| Formula | Space group | System | Functional | Remark | Result |
|---|---|---|---|---|---|
| Pd4PbSb3 | Imm2 | - | ML-r2SCAN | - | intensity reflection coefficient at 650 nm 69 % |
| Sm3Au3Bi4 | I-43d | lead incorporated on the bismuth sublattice | ML-HSE06 | further charges may be stable; 4f levels left out | (0/-) thermodynamic transition level below the conduction band edge 0.8 eV |
| Ta2TiP2IrPd3 | Pnma | - | ML-r2SCAN | - | C_abs/V of a small sphere in water (400–700 nm) 12 μm²/μm³ |
| Y3HoNb16Co20 | P4/mmm | - | ML-r2SCAN | - | average interband dielectric loss factor ε″ over the 800–2500 nm band 32 |